Learned estimates of DFT results for real and hypothetical materials (not simulated directly):

ML-HSE06 gives the (101) surface of ScAsO4 (I41/amd) (from the bulk band edges) an ionization energy of 7.76 eV.

ML-HSE06 predicts that the (10-10) rhombohedral ScF3 surface (R-3c) (from the bulk band edges) has an ionization energy of 12.06 eV.

ML-r²SCAN+U predicts that the (100) Fe1 Nb1 O6 Sn1 surface (P42nm) (from the bulk band edges) has an ionization energy of 8.20 eV.

ML-HSE06 predicts that the (0001) Ag2 S2 Sr1 surface (P-3m1) (from the bulk band edges) has an ionization energy of 5.53 eV.

ML-r²SCAN gives the (001) Br1 Er1 O3 Ti1 surface (C2/m) (from the bulk band edges) (remark: 4f levels left out) an ionization energy of 7.60 eV.

ML-r²SCAN gives the (110) Fe1 Gd3 O6 surface (Cmc21) (from the bulk band edges) an ionization energy of 5.01 eV.

ML-r²SCAN gives the (011) Nb2 S10 Sb1 surface (P21212) (from the bulk band edges) an ionization energy of 5.39 eV.

ML-r²SCAN gives the (110) F7 Nb1 Sr1 surface (P4/ncc) (from the bulk band edges) an ionization energy of 9.88 eV.

ML-HSE06 gives the (100) Fe1 Fr2 H8 Mg2 surface (Pbam) (from the bulk band edges) an ionization energy of 4.26 eV.

ML-HSE06 gives the (001) Be2 F6 Sr1 surface (Immm) (from the bulk band edges) an ionization energy of 10.93 eV.

ML-r²SCAN predicts that the (101) Ge1 S5 Sb1 V1 surface (P-1) (from the bulk band edges) has an ionization energy of 5.48 eV.

ML-r²SCAN predicts that the (11-20) Bi1 Cs1 F6 surface (R-3) (from the bulk band edges) has an ionization energy of 10.23 eV.

ML-r²SCAN gives the (110) As2 Cd1 Cs1 Li1 O7 surface (Pmc21) (from the bulk band edges) an ionization energy of 6.81 eV.

ML-r²SCAN gives the (110) Ag2 O5 Si2 surface (Pbcn) (from the bulk band edges) an ionization energy of 6.58 eV.

ML-r²SCAN+rVV10 predicts that the (0001) S3 Sb1 Si1 surface (R-3) (from the bulk band edges) has an ionization energy of 5.41 eV.

ML-HSE06 gives the (011) Ag1 Rh1 S4 Si1 surface (Imma) (from the bulk band edges) an ionization energy of 5.65 eV.

ML-r²SCAN gives the (11-1) C6H8N4 surface (P21/c) (from the bulk band edges) an ionization energy of 5.86 eV.

ML-r²SCAN gives the (001) surface of Gd15Ti9O40 (Pm) (from the bulk band edges) an ionization energy of 2.91 eV.

ML-HSE06 gives the (01-12) Pb1 Se3 Te1 surface (R3c) (from the bulk band edges) an ionization energy of 5.28 eV.

ML-r²SCAN+U predicts that the (10-10) Cu1 Fe1 O4 Y1 surface (P-6) (from the bulk band edges) has an ionization energy of 5.25 eV.

ML-HSE06 gives the (221) Au1 O6 Sr2 Ta1 surface (Fm-3m) (from the bulk band edges) an ionization energy of 6.65 eV.

ML-HSE06 gives the (210) La1 Na1 Te2 surface (Fd-3m) (from the bulk band edges) an ionization energy of 5.19 eV.

ML-r²SCAN gives the (100) Cu1 O6 Pb1 S2 surface (C2/c) (from the bulk band edges) an ionization energy of 6.41 eV.

ML-r²SCAN predicts that the (103) B1 Be2 C1 N1 surface (Pmmn) (from the bulk band edges) has an ionization energy of 4.44 eV.

ML-r²SCAN+rVV10 predicts that the (011) Ga1 N6 Nb3 surface (P1) (from the bulk band edges) has an ionization energy of 6.12 eV.

ML-HSE06 predicts that the (010) Cl6 Li1 Rb2 V1 surface (C2/m) (from the bulk band edges) has an ionization energy of 7.47 eV.

ML-HSE06 predicts that the (001) surface of Ca3Hf2O5F4 (I4/mmm) (from the bulk band edges) has an ionization energy of 7.41 eV.

ML-HSE06 gives the (001) Ba2 N1 Sb1 Zn1 surface (P21/m) (from the bulk band edges) an ionization energy of 2.27 eV.

ML-r²SCAN gives the (010) surface of Ba3V2O8 (Pmmn) (from the bulk band edges) an ionization energy of 6.26 eV.

ML-r²SCAN predicts that the (10-1) surface of Mg2Bi2O5 (P21/c) (from the bulk band edges) has an ionization energy of 5.13 eV.

ML-r²SCAN predicts that the (100) surface of CdSeO4·H2O (P21/c) (from the bulk band edges) has an ionization energy of 8.05 eV.

ML-HSE06 predicts that the (103) Cl1 Mo1 Se4 surface (P-1) (from the bulk band edges) has an ionization energy of 5.86 eV.